Rough figures, taken from calculations and perturbed at random.

Approximate hybrid DFT (HSE06) | the N-Ga pair (N<sub>O</sub>–Ga<sub>Sn</sub>) in rutile SnO<sub>2</sub> (P4<sub>2</sub>/mnm) | metastable E<sub>c</sub> − ε(+1/0) | 1.02 eV
For B on Al's site next to C on N's site in wurtzite AlN (P63mc), we find the approximate hybrid DFT (HSE06) pairing energy ((B<sub>Al</sub>-C<sub>N</sub>)<sup>+2</sup> from B<sub>Al</sub><sup>+1</sup> + C<sub>N</sub><sup>+1</sup>, isolated defects minus complex) to be about 1.66 eV.
Note that the approximate DFT (r2SCAN) energy of segregation from the silicon interior to the interface for Mg substituting for Ge or Si at the Si<sub>0.5</sub>Ge<sub>0.5</sub>/Si(110) heterointerface (1.19×10¹⁴ atoms/cm²) (remark: another sort of site lies lower; the alloy is an ordered stand-in) is -0.44 eV.
The approximate DFT (r2SCAN) prediction for the lowest obtained energy ΔE<sub>min</sub> at 4.14 Å defect spacing and charge -1, measured from the closest-pair configuration of the P-Mo pair (P<sub>Se</sub>–Mo<sub>W</sub>) in 2H-WSe<sub>2</sub> (P6<sub>3</sub>/mmc) is 0.03 eV.
For monolayer CaI<sub>2</sub> stacked on monolayer MoS<sub>2</sub>, approximate r2SCAN+rVV10 with HSE06 band edges gives the E<sub>c</sub>(CaI<sub>2</sub>) - E<sub>c</sub>(MoS<sub>2</sub>) as about 1.83 eV.
